Calculated results with some random noise added

Task: estimate the approximate HSE06 result for a nearest-neighbor pair of Mg replacing a Ga atom and substitutional Ca on the Ga sublattice in β-Ga2O3.
Answer: binding energy (positive if they attract) (Ca_Ga(-1) + Mg_Ga(-1) → Ca_Ga–Mg_Ga(-2)) -0.06 eV

Task: estimate the approximate HSE06 result for the nearest-neighbour pair of the V_O defect and F on the O sublattice in alpha-Al2O3 (remark: F_O–v_O(-2) has rearranged away from the named sites).
Answer: binding energy of the pair in charge state -2 1.48 eV

Q: What does approximate HSE06 give for a complex of the Al_C substitutional defect and Si at a site normally held by C at nearest-neighbour separation in diamond (C)?
A: The stabilization energy of the pair in Al_C(-1) + Si_C(0) → Al_C–Si_C(-1) is -3.75 eV.

Q: What does approximate HSE06 give for F on O's site next to F on O's site in bixbyite Y2O3?
A: The E(0/-1) − E_VBM is 5.55 eV.